orthorhombic MnPuRbO$_6$ (Imma, orthorhombic) by ML-DFT-r2SCAN → ΔE to next VB (same spin) 0.11 eV
orthorhombic VCu$_2$PrSr$_2$O$_7$ (Ima2, orthorhombic) by ML-DFT-r2SCAN → ΔE to next VB (same spin) 0.00 eV
monoclinic USr$_2$K$_3$O$_6$ (C2/m, monoclinic) by ML-r²SCAN+U → ΔE to next VB (same spin) 1.58 eV
monoclinic CoRaF$_5$ (Cc, monoclinic) by ML-r²SCAN+U → ΔE to next VB (same spin) 0.01 eV
triclinic Sc$_4$NiCaO$_8$ (P$\bar{1}$, triclinic) by ML-r²SCAN+U → ΔE to next VB (same spin) 0.07 eV
orthorhombic VScO$_2$Br$_2$ (Pmm2, orthorhombic) by ML-r²SCAN+U → ΔE to next VB (same spin) 0.10 eV
Li$_{2}$MnSnO$_{4}$ (I$\bar{4}$m2) by ML-r²SCAN+U → ΔE to next VB (same spin) 0.15 eV
triclinic TeOsClO$_3$F (P$\bar{1}$, triclinic) by ML-r²SCAN+rVV10 → ΔE to next VB (same spin) 0.03 eV
orthorhombic VCa$_2$Se$_3$ (Immm, orthorhombic) by ML-r²SCAN+U → ΔE to next VB (same spin) 0.03 eV
NdVO3 (P-1) by ML-r²SCAN+U → ΔE to next VB (same spin) 0.01 eV
trigonal Cu$_7$Ga$_2$CaF$_{21}$ (P31m, trigonal) by ML-r²SCAN+U → ΔE to next VB (same spin) 0.01 eV
monoclinic MgCuAs$_2$O$_7$ (P2$_1$/c, monoclinic) by ML-DFT-r2SCAN → ΔE to next VB (same spin) 0.00 eV
tetragonal Ti$_3$Mn$_5$O$_{12}$ (I4$_1$/a, tetragonal) by ML-r²SCAN+U → ΔE to next VB (same spin) 0.00 eV
triclinic Mo$_2$ZnO$_5$ (P$\bar{1}$, triclinic) by ML-DFT-r2SCAN → ΔE to next VB (same spin) 0.06 eV
Cr6(Nb3O10)(Nb2O7)2 (P21/m) by ML-r²SCAN+U → ΔE to next VB (same spin) 0.09 eV
triclinic Mn$_2$C$_3$O$_9$ (P1, triclinic) by ML-r²SCAN+U → ΔE to next VB (same spin) 0.25 eV